Rough figures, taken from calculations and perturbed at random

formula & space group & case & method & remark & result \\
\hline
β-Ga2O3 & C2/m & S_O-V_Ga complex & approximate HSE06 & S_O–v_Ga can rearrange into a lower defect; v_Ga can rearrange into a lower defect & energy lowering upon pairing, S_O(0) + v_Ga(0) → S_O–v_Ga(0) 4.36 eV \\
wurtzite AlN & - & Y substituting for Al next to interstitial H & approximate HSE06 & - & energy gain upon Y_Al(0) + H_i(-1) → Y_Al–H_i(-1) 0.78 eV \\
silicon & - & Ge on Si's site next to Se on Si's site & approximate HSE06 & - & binding energy with pair and constituents neutral 0.1 eV \\
CaF2 & Fm-3m & Ar migration by the interstitial mechanism, fluorite-type, charge 0 & approximate r2SCAN & - & migration barrier (in all three dimensions) 0.74 eV \\
4H-carborundum & P6$_{3}$mc & antisite Si on the C sublattice paired with vanadium substituting for Si & approximate HSE06 & - & (3+/2+) defect level above the top of the valence band -0.51 eV \\
wurtzite GaN & P63mc & Fe substituting for Ga next to the F-on-N substitution & approximate HSE06 & - & Fermi-level-dependent binding energy at the conduction band's bottom 0.79 eV \\
zincite (ZnO) & - & complex of Mg replacing a Zn atom and the Zn vacancy & approximate HSE06 & - & transition level for +1/0 relative to the VBM -0.04 eV \\
θ-Al2O3 & - & complex of nitrogen at an oxygen site and a H_i interstitial & approximate HSE06 & - & energy gain upon N_O(-1) + H_i(-1) → N_O–H_i(-2) -0.74 eV \\